Estimated by a model fitted to DFT

Calculations on migration of the Ni interstitial in monoclinic O2Zr (#14) (+1 charge state) with ML-predicted HSE06 yield a migration barrier of 2.36 eV.
Calculations on Cu migration by the vacancy mechanism in TiO2 (P42/mnm) (rutile, on Ti's site, paired with a vacancy of Ti, charge -6) with ML-predicted HSE06 yield a migration barrier of 1.48 eV.
Calculations on Co-vacancy-assisted migration of Co-site Be in fluorite-type CoSi2 (#225) with ML-estimated r²SCAN yield a migration barrier of 2.45 eV.
Calculations on Si-vacancy-assisted migration of Si-site Pd in C54 Si2Ti (#70) with ML-r²SCAN yield a migration barrier of 1.24 eV.
Calculations on C-vacancy-assisted migration of C-site W in 4H-CSi (#186) (-2 charge state) with ML-estimated HSE06 yield a migration barrier of 4.13 eV.
Calculations on migration of the W interstitial in diamond-cubic Si (#227) (neutral) with ML-estimated HSE06 yield a migration barrier of 2.1 eV.
With ML-r²SCAN, we obtain for migration of the Be interstitial in rhombohedral AlLaO3 (#167) (+2 charge state) a migration barrier of 1.3 eV.
With ML-estimated HSE06, we obtain for migration of the Mo interstitial in bulk 2H-Se2W (#194) (+2 charge state) a migration barrier of 1.34 eV.
Calculations on Zr migration by the interstitial mechanism in WS2 (P63/mmc) (bulk 2H, charge +2) with ML-predicted HSE06 yield a migration barrier of 1.41 eV.
Calculations on Al migration by the interstitial mechanism in ZrSiO4 (I41/amd) (zircon-type, charge +1) with ML-predicted r²SCAN yield a migration barrier of 1.38 eV.
With ML-HSE06, we obtain for Hf migration by the vacancy mechanism in BeO (P63mc) (wurtzite, on Be's site, paired with a vacancy of Be, charge 0) a migration barrier of 2.47 eV.
Calculations on Cu migration by the interstitial mechanism in Al2O3 (C2/m) (θ-phase, charge +2) with ML-r²SCAN yield a migration barrier of 0.32 eV.
With ML-r²SCAN, we obtain for migration of the Si interstitial in zinc blende GaSb (#216) (+2 charge state) a migration barrier of 0.91 eV.
With estimated HSE06, we obtain for migration of the Cu interstitial in wurtzite GaN (#186) (+2 charge state) a migration barrier of 0.86 eV.
With surrogate r²SCAN, we obtain for Sb migration by the interstitial mechanism in AlN (P63mc) (wurtzite, charge +1) a migration barrier of 1.65 eV.
With ML-r²SCAN, we obtain for P-vacancy-assisted migration of P-site C in zinc blende GaP (#216) (-2 charge state) a migration barrier of 2.64 eV.
With ML-predicted HSE06, we obtain for Ge migration by the interstitial mechanism in BN (F-43m) (zinc-blende, charge +4) a migration barrier of 3.53 eV.
Calculations on migration of the Mn interstitial in bixbyite O3Sc2 (#206) (neutral) with surrogate r²SCAN yield a migration barrier of 1.03 eV.
Calculations on migration of the Ti interstitial in wurtzite OZn (#186) (+4 charge state) with ML-estimated r²SCAN yield a migration barrier of 1.44 eV.
With ML-predicted r²SCAN, we obtain for In-vacancy-assisted migration of In-site Mo in zinc blende InP (#216) (-2 charge state) a migration barrier of 2.02 eV.
Calculations on Ca-vacancy-assisted migration of Ca-site As in fluorite-type CaF2 (#225) (+1 charge state) with ML-HSE06 yield a migration barrier of 2.3 eV.
With ML-estimated HSE06, we obtain for migration of the Ni interstitial in ordered zinc blende As2GaIn (#115) (+2 charge state) a migration barrier of 0.64 eV.
Calculations on O-vacancy-assisted migration of O-site Te in rutile GeO2 (#136) (neutral) with ML-predicted r²SCAN yield a migration barrier of 3.83 eV.
With ML-r²SCAN, we obtain for migration of the Ru interstitial in bulk 2H-MoS2 (#194) (neutral) a migration barrier of 1.36 eV.